Machine-learning estimates, not calculations

Compound & Space group & System & Functional & Remark & Result \\
\hline
bulk 2H-Se2W & P63/mmc, No. 194 & migration of the Pt interstitial, q=+2 & estimated r²SCAN & - & migration barrier 1.31 eV \\
fluorite-type CaF2 & Fm-3m, No. 225 & migration of the K interstitial, q=+1 & surrogate r²SCAN & - & migration barrier 2.03 eV \\
h-BN & P63/mmc & Sr on B's site next to a vacancy of B & estimated HSE06 & shallow levels aren't counted & (2+/1+) thermodynamic transition level above the valence band edge 0.02 eV \\
ZnTe & F-43m & Co migration by the interstitial mechanism, zinc-blende, charge +1 & ML-predicted r²SCAN & - & migration barrier 0.5 eV \\
alpha-quartz O2Si & P3221, No. 154 & complex formed by a Hf dopant on a Si site and Be in an interstitial position & ML-predicted HSE06 & - & pairing energy (Hf_Si^× + Be_i^•• ⇌ (Hf_Si–Be_i)^••, positive if bound) 0.35 eV \\
bixbyite In2O3 & Ia-3, No. 206 & complex formed by a Mo dopant on an In site and a S dopant on an O site & ML-estimated HSE06 & - & pairing energy (Mo_In^••• + S_O^× ⇌ (Mo_In–S_O)^•••, positive if bound) 0.06 eV \\
monoclinic O2Zr & P21/c, No. 14 & complex formed by a Ba dopant on a Zr site and a Hf dopant on a Zr site & estimated HSE06 & - & pairing energy (Fermi energy at mid-gap, positive if bound) 0.03 eV \\
β-Ga2O3 & C2/m & N on O's site next to interstitial F & surrogate HSE06 & shallow levels aren't counted & (4+/2+) thermodynamic transition level above the valence band edge 0.93 eV \\
wurtzite BeO & - & complex formed by a C dopant on a Be site and a F dopant on an O site & ML-predicted HSE06 & - & pairing energy (C_Be′′′′ + F_O′ ⇌ (C_Be–F_O)′′′′′, positive if bound) 3.54 eV \\
c-Si & - & complex formed by Fe in an interstitial position and Fe in an interstitial position & estimated HSE06 & - & pairing energy (Fermi energy at mid-gap, positive if bound) 0.18 eV \\
Al2O3 & C2/m & C migration by the interstitial mechanism, θ-phase, charge +2 & ML-predicted HSE06 & - & migration barrier 1.26 eV \\
MgO & Fm-3m, No. 225 & complex formed by a Be dopant on a Mg site and a Sc dopant on a Mg site & ML-estimated HSE06 & - & pairing energy (Be_Mg^× + Sc_Mg^× ⇌ (Be_Mg–Sc_Mg)^×, positive if bound) 0.66 eV \\
InGaZnO4 & P2/m & Ti on Ga's site next to a vacancy of Ga, an ordered alloy & surrogate HSE06 & - & pairing energy (Ti_Ga^• + v_Ga^× ⇌ (Ti_Ga–v_Ga)^•, positive if bound) 0.5 eV \\
sinoite (N2OSi2) & - & complex formed by O on the N site and a Sr dopant on a Si site & estimated HSE06 & shallow levels aren't counted & acceptor ionization energy (0/1-) 1.63 eV \\
hexagonal GaN & - & complex formed by a Ba dopant on a Ga site and a Ga interstitial & ML-estimated HSE06 & - & pairing energy (Fermi energy at mid-gap, positive if bound) 2.81 eV \\
2H-AlN & - & complex formed by a C dopant on an Al site and a Zn dopant on an Al site & ML-HSE06 & - & pairing energy (C_Al′′ + Zn_Al′ ⇌ (C_Al–Zn_Al)′′′, positive if bound) -0.36 eV \\
4H-CSi & - & complex formed by an Au dopant on a C site and a P dopant on a C site & estimated HSE06 & - & pairing energy (Au_C^× + P_C^• ⇌ (Au_C–P_C)^•, positive if bound) 0.19 eV \\
rutile GeO2 & - & complex formed by a Ga dopant on a Ge site and Ni in an interstitial position & ML-estimated HSE06 & shallow levels aren't counted & (1+/0) thermodynamic transition level above the valence band edge 2.31 eV \\
zinc blende AsGa & - & complex formed by a Mg dopant on a Ga site and a Re dopant on a Ga site & ML-HSE06 & shallow levels aren't counted & (1+/0) thermodynamic transition level above the valence band edge 0.49 eV \\
AlAs & F-43m & Co migration by the interstitial mechanism, zinc-blende, charge 0 & surrogate r²SCAN & - & migration barrier 0.44 eV \\
fcc Ir & Fm-3m, No. 225 & vacancy-assisted diffusion of substitutional Cr on Ir sites & ML-r²SCAN & - & migration barrier 2.41 eV \\
2H-S2W & - & complex formed by a Cu dopant on a W site and a Ga dopant on a W site & ML-HSE06 & shallow levels aren't counted & (1-/2-) thermodynamic transition level above the valence band edge 0.61 eV \\
wurtzite ZnO & P63mc & Mg on Zn's site next to N on O's site & ML-predicted HSE06 & shallow levels aren't counted & acceptor ionization energy (0/1-) 1.56 eV \\
diamond-cubic C & Fd-3m, No. 227 & vacancy-assisted diffusion of substitutional Fe on C sites, q=0 & ML-estimated HSE06 & - & migration barrier 7.81 eV \\